Approximate values: calculated results with some random noise added.

If approximate PBE0 is used for the (C_O–v_O) defect complex in hafnium oxide (HfO2) (#29), the resulting pairing energy (positive = bound) for C_O^-2 + v_O^-2 -> (C_O–v_O)^-4 is about -0.13 eV.
If approximate r2SCAN is used for the (F_O–N_O) defect complex in hexagonal lanthanum oxide, the resulting pairing energy (positive = bound) for F_O^+1 + N_O^-1 -> (F_O–N_O)^0 is -0.14 eV.
For the pairing energy (positive = bound) for EF = Ev + Eg/2 of the (Al_Hf–Li_i) defect complex in baddeleyite-type hafnium oxide, approximate HSE06 yields about 1.17 eV.
The approximate PBE0 functional places the pairing energy (positive = bound) for Hf_Ge^0 + v_Ge^0 -> (Hf_Ge–v_Ge)^0 for the (Hf_Ge–v_Ge) defect complex in alpha-quartz germanium dioxide (#152) (remark: v_Ge can rearrange into a lower defect) at 1.86 eV.
Result for the (v_Zn–v_Zn) defect complex in zinc selenide (ZnSe) (remark: v_Zn–v_Zn can rearrange into a lower defect), approximate r2SCAN level, pairing energy (positive = bound) for v_Zn^-2 + v_Zn^-1 -> (v_Zn–v_Zn)^-3: about -0.26 eV.
With the approximate PBE0 functional, the pairing energy (positive = bound) for Mg_Si^0 + S_O^0 -> (Mg_Si–S_O)^0 for the (Mg_Si–S_O) defect complex in α-quartz silica (remark: the host may rearrange around Mg_Si(0)) works out to 4.2 eV.
With the approximate HSE06 functional, the pairing energy (positive = bound) for In_Si^-1 + N_Si^+1 -> (In_Si–N_Si)^0 for the (In_Si–N_Si) defect complex in silicon (Si) works out to 1.9 eV.
For N on C's site next to O on C's site in 4H-SiC (P63mc), we find the approximate HSE06 pairing energy (positive = bound) for EF = Ev + Eg/2 to be about -0.9 eV.
The pairing energy (positive = bound) for n-type limit, EF = Ec for the (Ca_Al–Ga_Al) defect complex in aluminum nitride (AlN), according to approximate HSE06, is about 0.04 eV.
With exchange and correlation described by approximate HSE06, the pairing energy (positive = bound) for Zn_Ga^-1 + Zn_Ga^-1 -> (Zn_Ga–Zn_Ga)^-2 for the (Zn_Ga–Zn_Ga) defect complex in gallium arsenide (GaAs) is about 0.13 eV.
For the (Al_Si–O_C) defect complex in 4H-silicon carbide, approximate r2SCAN gives the pairing energy (positive = bound) for Al_Si^-1 + O_C^0 -> (Al_Si–O_C)^-1 as about 0.65 eV.
The approximate HSE06 pairing energy (positive = bound) for Cl_O^+1 + Ti_Ga^0 -> (Cl_O–Ti_Ga)^+1 for the (Cl_O–Ti_Ga) defect complex in β-gallium oxide is about -0.50 eV.
Approximate PBE0 predicts the pairing energy (positive = bound) for Zr_Y^0 + Zr_Y^0 -> (Zr_Y–Zr_Y)^0 for Zr on Y's site next to Zr on Y's site in cubic Y2O3 (Ia-3) to be about 0.24 eV.
When F on O's site next to a vacancy of O in monoclinic ZrO2 (P21/c) is treated with approximate PBE0, the pairing energy (positive = bound) for F_O^+1 + v_O^-1 -> (F_O–v_O)^0 is 0.49 eV.
For reference, the approximate HSE06 pairing energy (positive = bound) for n-type limit, EF = Ec for the (Be_C–v_C) defect complex in diamond (carbon) (remark: Be_C–v_C(-3) may not be converged) is about 0.79 eV.
The approximate HSE06 functional places the pairing energy (positive = bound) for Ge_C^0 + C_i^-2 -> (Ge_C–C_i)^-2 for the (Ge_C–C_i) defect complex in cubic diamond (carbon) (remark: Ge_C–C_i(-2) may not be converged) at about 3.0 eV.
Here the pairing energy (positive = bound) for v_O^+2 + v_Zr^-1 -> (v_O–v_Zr)^+1 for the (v_O–v_Zr) defect complex in ordered Hf0.5Zr0.5O2 (#7, ordered alloy phase) (remark: the host may rearrange around v_O–v_Zr(+1); the host may rearrange around v_Zr(-1); v_Zr can rearrange into a lower defect) is given by approximate r2SCAN as 1.57 eV.
